{"formula": "TiMgO₃", "sg": "R3c, No. 161", "xc": "ML-r2SCANh", "static relative permittivity": 21.9}
{"formula": "Bi₂YbO₄Br", "sg": "P4/mmm, No. 123", "xc": "ML-r2SCAN and PBEsol+U", "static relative permittivity": 23.9}
{"formula": "Sc2ZnTiO6", "sg": "P21/c", "xc": "ML-r2SCAN, with HSE06's ε∞", "static relative permittivity": 37.2}
{"formula": "LiCs₂Ge₃Sb", "sg": "P2₁3, No. 198", "xc": "ML-r²SCAN", "static relative permittivity": 12.2}
{"formula": "CuGaSe₂O₈", "sg": "Cmc2₁, No. 36", "xc": "ML-r²SCAN", "static relative permittivity": 8.6}
{"formula": "C₆H₁₄N₈O₁₀S", "sg": "C2/c, No. 15", "xc": "ML-r2SCAN and r2SCAN+rVV10", "static relative permittivity": 4.44}
{"formula": "Ta₂La₂CaO₉", "sg": "Cmc2₁, No. 36", "xc": "ML-r²SCAN", "static relative permittivity": 50.4}
{"formula": "HgCd₃ZnTe₅", "sg": "I4̄, No. 82", "xc": "ML-r2SCAN and r2SCAN+rVV10", "static relative permittivity": 12.5}